Surrogate-model predictions

compound	method	remark	interfacial work of separation [J/m^2]
Hf5Al3N(0001) grown on BaS3(100)	ML-r2SCAN+rVV10	this method failed a lab check: work of separation	3.86
HfN(100) grown on Ca3PN(100)	ML-r2SCAN+rVV10	this method failed a lab check: work of separation	1.81
CoPt(001) grown on MgI2(0001)	ML-r2SCAN+rVV10	this method failed a lab check: work of separation	0.39
Ti2GaN(0001) grown on Co2AlSi2(0001)	ML-r2SCAN+rVV10	-	4.59
Im-3m Mo(111) on Fd-3m TiW(111) [bcc (111)]	ML-r2SCAN+rVV10	-	7.36
Cmcm Hf3AlN(001) on Fm-3m NaBr(110)	ML-r2SCAN+rVV10	this method failed a lab check: work of separation	0.89
PdTe2(0001) grown on FeNi3(110)	ML-r2SCAN+rVV10	-	2.61
Pm-3m Ni3Si(110) on Pm-3m TiIr3(110)	ML-r2SCAN+rVV10	-	5.45
ZrTe3(001) grown on Ti2C(100)	ML-r2SCAN+rVV10	-	2.05
Pnma TlAgTe(100) on P4/nmm AgLaOS(001)	ML-r2SCAN+rVV10	-	1.12
CdO(100) grown on Ba2ZnBi2(010)	ML-r2SCAN+rVV10	-	0.87
Pnma ZrPtGe(100) on Fm-3m HfO2(110)	ML-r2SCAN+rVV10	this method failed a lab check: work of separation	2.85